compound  space group  theory  result
BeHg₂S₃  Cmc2₁  ML-evGW0  predicted energy band gap 2.0 eV
MoCdSi₂N₄I₂(010) surface  Pc  ML-DFT (r2SCAN)  IP 5.1 eV